Machine-learning estimates, not calculations

Calculations on Cl on O's site next to interstitial Li in β-Ga2O3 (space group C2/m) with ML-HSE06 yield a binding energy of the complex (energy released on pairing) for n-type limit, EF = Ec of -0.35 eV.
With ML-HSE06, we obtain for a Fe-for-Y substitution neighboring H at an interstitial site in C-type yttria a binding energy of the complex (energy released on pairing) for Fe_Y (q = 0) + Hᵢ (q = +1) → (Fe_Y–Hᵢ) (q = +1) of 0.37 eV.
Calculations on a C-for-As substitution neighboring a Se-for-As substitution in zincblende aluminum arsenide with ML-predicted HSE06 yield a binding energy of the complex (energy released on pairing) for C_As (q = -1) + Se_As (q = +1) → (C_As–Se_As) (q = 0) of 0.38 eV.
Calculations on vacancy-assisted diffusion of substitutional Pd on Ge sites in diamond-cubic germanium (space group Fd3̄m, cubic) (q=0) with estimated r2SCAN yield a migration barrier of 0.93 eV.
With ML-HSE06, we obtain for a Ga-for-Si substitution neighboring a N-for-Ge substitution in zincblende Si₀.₅Ge₀.₅ (modeled as an ordered alloy) a binding energy of the complex (energy released on pairing) for Ga_Si (q = -1) + N_Ge (q = 0) → (Ga_Si–N_Ge) (q = -1) of 0.55 eV.
With ML-estimated r2SCAN, we obtain for Nb migration by the interstitial mechanism in InP (space group F-43m) (zinc-blende, charge +3) a migration barrier of 1.57 eV.
With ML-HSE06, we obtain for a Ta-for-Hf substitution neighboring Mn at an interstitial site in baddeleyite-type hafnia (remark: shallow levels aren't counted) a charge-state transition level (+2/+1) referenced to the VBM of 3.18 eV.
Calculations on a Zr-for-Ga substitution neighboring Mn at an interstitial site in IGZO (space group P2/m, monoclinic) (modeled as an ordered alloy) with ML-HSE06 yield a binding energy of the complex (energy released on pairing) for Zr_Ga (q = +1) + Mnᵢ (q = +3) → (Zr_Ga–Mnᵢ) (q = +4) of -0.98 eV.